Machine-learning estimates, not calculations

Calculations on a film of MoC(10$\bar{1}$0) on TlBiS$_{2}$(0001) with surrogate r2SCAN+rVV10 (remark: this method failed a lab check: work of separation) yield a work of separation of 0.7 J/m². Calculations on a film of Sr$_{3}$SnO(110) on Ir$_{3}$Ge$_{7}$(110) with surrogate r2SCAN+rVV10 yield a work of separation of 1.7 J/m². Calculations on a film of TiSi$_{2}$(010) [Cmcm] on TiGa$_{3}$(001) with surrogate r2SCAN+rVV10 yield a work of separation of 3.2 J/m². With surrogate r2SCAN+rVV10, we obtain for a film of Nb(110) on ScNi$_{2}$(110) a work of separation of 4.2 J/m². Calculations on a film of Hf$_{2}$S(0001) on Bi$_{2}$Te$_{2}$S(0001) with surrogate r2SCAN+rVV10 (remark: this method failed a lab check: work of separation) yield a work of separation of 1.8 J/m². Calculations on I4/mcm KN3(001) on Imma Zn2SnO4(001) [spinel (100)] with surrogate r2SCAN+rVV10 yield a work of separation of 0.6 J/m². With surrogate r2SCAN+rVV10, we obtain for a film of Bi$_{2}$Ru$_{2}$O$_{7}$(100) on LaN(100) (remark: this method failed a lab check: work of separation) a work of separation of 1.9 J/m². With surrogate r2SCAN+rVV10, we obtain for a film of Cs$_{2}$TeBr$_{6}$(100) on K$_{3}$AuO(110) a work of separation of 0.5 J/m². Calculations on a film of Ni(100) on Ti$_{2}$AlN(10$\bar{1}$0) with surrogate r2SCAN+rVV10 yield a work of separation of 3 J/m². Calculations on a film of MgSb$_{2}$O$_{6}$(001) on TiO$_{2}$(100) [P4$_{2}$/mnm] with surrogate r2SCAN+rVV10 yield a work of separation of 1 J/m². Calculations on a film of Pd(111) on NiGe(001) with surrogate r2SCAN+rVV10 yield a work of separation of 3.5 J/m². With surrogate r2SCAN+rVV10, we obtain for a film of PrPt$_{2}$(110) on monoclinic Al$_{2}$O$_{3}$(100) (remark: this method failed a lab check: work of separation) a work of separation of 0.9 J/m².